Predictions of a model fitted to DFT.

* pyrite-type palladium diantimonide (111) contact to cubic calcium oxide (100): ML-r²SCAN+rVV10 with HSE06 band edges (remark: this method failed a lab check) Schottky barrier Φn 2.5 eV
* Im-3m Na(100) on Fm-3m Mg2Si(111): ML-r²SCAN+rVV10 with HSE06 band edges (remark: this method failed a lab check) Schottky barrier Φn -0.1 eV
* Cmmm BiTi8O7(010) on Fm-3m HgF2(111): ML-r²SCAN+rVV10 with HSE06 band edges (remark: this method failed a lab check) Schottky barrier Φn -0.3 eV
* cubic titanium nitride (100) contact to CdSb-type zinc monoarsenide (010), fit 2: ML-r²SCAN+rVV10 with HSE06 band edges (remark: this method failed a lab check) Schottky barrier Φn 0.5 eV
* B2 ErMg(110) contact to cubic indium arsenide (110): ML-r²SCAN+rVV10 with HSE06 band edges (remark: this method failed a lab check; 4f levels left out) Schottky barrier Φn -0.5 eV
* Fm-3m TiN(100) on Pm-3m Ca3BiN(100), fit 2: ML-r²SCAN+rVV10 with HSE06 band edges (remark: this method failed a lab check) Schottky barrier Φn 0.6 eV
* α-MoB(001) contact to orthorhombic antimony trisulfide (100): ML-r²SCAN+rVV10 with HSE06 band edges (remark: this method failed a lab check) Schottky barrier Φn 0.7 eV
* Fm-3m Ag(100) on Cmcm CaPtO3(011): ML-r²SCAN+rVV10 with HSE06 band edges (remark: this method failed a lab check) Schottky barrier Φn 1.7 eV
* hexagonal zirconium(10-11) contact to cubic zinc gallate (110): ML-r²SCAN+rVV10 with HSE06 band edges (remark: this method failed a lab check) Schottky barrier Φn 0.3 eV
* MoSi2-type TaNi2(001) contact to tetragonal tin dioxide (100): ML-r²SCAN+rVV10 with HSE06 band edges (remark: this method failed a lab check) Schottky barrier Φn -0.3 eV
* cubic HfW2(100) contact to orthorhombic strontium bismuth tantalate (100): ML-r²SCAN+rVV10 with HSE06 band edges (remark: this method failed a lab check) Schottky barrier Φn 0.8 eV
* Imm2 Cu2GeTe3(010) on Cmc21 BaZnF4(110): ML-r²SCAN+rVV10 with HSE06 band edges (remark: this method failed a lab check) Schottky barrier Φn 3.0 eV
* R32 Ni3Se2(10-11) on P2/c InNbO4(110), fit 2: ML-r²SCAN+rVV10 with HSE06 band edges (remark: this method failed a lab check) Schottky barrier Φn 1.5 eV
* hexagonal niobium diselenide (0001) contact to α-SrTa2O6(100): ML-r²SCAN+rVV10 with HSE06 band edges (remark: this method failed a lab check) Schottky barrier Φn 2.6 eV
* P-62m Yb3Si5(10-10) on F-43m InP(110): ML-r²SCAN+rVV10 with HSE06 band edges (remark: this method failed a lab check) Schottky barrier Φn 0.4 eV
* bcc niobium(111) contact to scheelite-type CaZnF4(112): ML-r²SCAN+rVV10 with HSE06 band edges (remark: this method failed a lab check) Schottky barrier Φn 1.5 eV